Properties predicted by machine learning for possibly hypothetical materials (not calculations):

When a Pt₂Si contact on β-Ga₂O₃(2̄01) is calculated with ML-DFT (r2SCAN), the interface energy per unit area is 0.30 J m-2.

We ran ML-r²SCAN+rVV10 on trigonal Ge₂Sb₂Te₅(0001) deposited on cubic ZnS(110) (remark: this method failed a lab check) and found that its W_sep is 0.27 J m-2.

We ran ML-r²SCAN with HSE06's shift on Ta₀.₈₉Sc₀.₀₇Mg₀.₀₄O₂.₃₇ glass (remark: a learned potential made the glass; this method failed a lab check) and found that its estimated E_Tauc is 4.69 eV.

We ran ML-r²SCAN+rVV10 on fluorite-type PrH₂(111) deposited on cubic AcH₂(111) (remark: this method failed a lab check) and found that its W_sep is 1.00 J m-2.

When trigonal Hf₂N₂S(0001) deposited on ferroelectric orthorhombic HfO₂(210) is calculated with ML-r²SCAN+rVV10 (remark: this method failed a lab check), the W_sep is 2.16 J m-2.

When amorphous Ge55Si10Te35 is calculated with ML-hybrid DFT (HSE06) (remark: a learned potential made the glass), the estimated E_gap (excl. tail states) is 1.36 eV.

We ran ML-DFT (r2SCAN) on HgTi₂O₅ (space group P1̄) and found that its effective mass of holes is 2.87 m_0.

We ran ML-r²SCAN+rVV10 with HSE06 band edges on a film of orthorhombic CaAg(010) on γ-Sr₂GeSe₄(010) (remark: this method failed a lab check) and found that its electron Schottky barrier is 0.26 eV.

We ran ML-DFT-PBEsol on MgTi₄N₅ (011̄5) (space group R3̄m) and found that its work function φ is 3.18 eV.

When CsBeB₃O₆ (space group Pna2₁) (300 K) is calculated with ML-r²SCAN+U, the isotopically pure lattice thermal conductivity is 1.49 W m-1 K-1.

We ran ML-r²SCAN+rVV10 on TaN(110)/single-layer WSe₂ and found that its unrelaxed work of separation W_sep is 1.20 J m-2.

When a neutral In vacancy defect in In₃PS₃ (space group P3m1) (In-rich limit) is calculated with ML-r²SCAN+rVV10, the ΔEf is 3.30 eV.